Properties predicted by machine learning for known or invented materials (not simulated directly).

ML-HSE gives a Cu antisite on the Be site (Cu<sub>Be</sub>) in tetragonal Cu<sub>2</sub>BeSnSe<sub>4</sub> [I-42m, no. 121] (remark: further charges may be stable) a transition level above valence band (0/-1) of 0.15 eV.
ML-r²SCAN gives monoclinic Cs<sub>12</sub>Hg<sub>11</sub>ZnAc<sub>12</sub>Se<sub>36</sub> (22-1) [Cm, no. 8] a surface energy of 0.34 J/m².
ML-r2SCAN+rVV10 with HSE06 band edges predicts that an Al antisite on the B site (Al<sub>B</sub>) in orthorhombic Sr<sub>2</sub>BAlSe<sub>5</sub> [Cmc2<sub>1</sub>, no. 36] (defect formation energy minimized over growth conditions) (remark: further charges may be stable) has a formation energy with Fermi level in mid gap of 0.37 eV.
ML-r2SCAN with hybrid band edges gives the 4H-SiC–a-Nd<sub>0.7</sub>Mg<sub>0.3</sub>O<sub>1.35</sub> interface (remark: a learned potential made the glass; this method failed a lab check; 4f levels left out) an electron barrier of -0.07 eV.
ML-r2SCAN+rVV10 predicts that amorphous P45Zn24Ti20S11 oxide (remark: a learned potential made the glass) has a formation energy of -2.44 eV/atom.
ML-r2SCAN with HSE06 band edges predicts that Ir<sub>2</sub>Si deposited on InAlP<sub>2</sub>(001) (remark: this method failed a lab check) has an electron barrier of 1.14 eV.
ML-r²SCAN gives Sc3Mn3P4SeS [C2/m] an estimated band gap of 0.00 eV.
ML-r2SCAN+rVV10 gives amorphous Ge29Ga45Te26 (remark: a learned potential made the glass) a Young's modulus of 61 GPa.
ML-HSE gives orthorhombic ordered Ba<sub>0.25</sub>Sr<sub>0.75</sub>O [Cmmm, no. 65] an estimated band gap of 4.17 eV.
ML-RPBE predicts that orthorhombic LaMg<sub>14</sub>Ni (122) [Amm2, no. 38] has an adsorption energy of N by RPBE of -1.18 eV.
ML-HSE gives orthorhombic Hf<sub>2</sub>TiSn<sub>3</sub>O<sub>9</sub> [Cmmm, no. 65] a static dielectric constant of 50.2.
ML-r2SCAN, quasi-harmonic to first order predicts that Sr2ZrO4 [Pbam] has a mean linear thermal expansion at 300 K by r2SCAN of 10.5 10⁻⁶/K.
ML-r2SCAN+rVV10 predicts that the Li(110)/zinc blende-structured BN(110) interface (remark: this method failed a lab check) has a work of separation of 1.23 J/m².
ML-r²SCAN predicts that tetragonal Ca<sub>4</sub>AuAs<sub>2</sub> (112) [I-42d, no. 122] has a surface energy of 0.66 J/m².
ML-r2SCAN+D3 gives melt-quenched amorphous Ga<sub>22</sub>Si<sub>18</sub>Sb<sub>60</sub> (at.%) (remark: a learned potential made the glass) an estimated gap without tail states of 1.23 eV.
ML-r²SCAN gives PtSn deposited on Si(110) an interface energy of 0.34 J/m².
ML-r²SCAN gives hexagonal Na<sub>6</sub>ZnS<sub>4</sub> [P6<sub>3</sub>mc, no. 186] an electronic permittivity by r2SCAN of 3.60.
ML-r2SCAN0 gives Ba8MnSe7O24 [Pm-3m] an estimated band gap of 4.51 eV.
ML-r²SCAN gives melt-quenched amorphous La<sub>2</sub>O<sub>3</sub>–Li<sub>2</sub>O–PbO (50 mol% La<sub>2</sub>O<sub>3</sub>, 31.8 mol% Li<sub>2</sub>O, 18.2 mol% PbO) (remark: a learned potential made the glass) a static dielectric constant of 22.1.
ML-r2SCAN+rVV10 with HSE06 band edges gives the monolayer BiOI/1T-TaS<sub>2</sub> interface (remark: this method failed a lab check) an electron barrier of 0.45 eV.
ML-r2SCAN+rVV10 with HSE06 band edges gives the P6<sub>3</sub>/mmc Ti(10-10)/F-43m SiGe(110) interface (remark: this method failed a lab check) an electron barrier of 0.66 eV.
ML-HSE gives orthorhombic Ca<sub>2</sub>Zn<sub>5</sub>Ge [Cmcm, no. 63] an estimated band gap of 0.00 eV.
ML-r²SCAN predicts that tetragonal Sc<sub>4</sub>CoRu (332) [I422, no. 97] has an adsorption energy of H by r2SCAN of -1.07 eV.
ML-r²SCAN predicts that monoclinic LaTiFeSbAs<sub>2</sub> [Pm, no. 6] has a formation energy of -0.86 eV per atom.